P63/mmc Mg(0001) on I41/a BaAu2O4(112)
functional: ML-r2SCAN+rVV10 with HSE06 band edges
remark: this method failed a lab check
electron barrier: 0.95 eV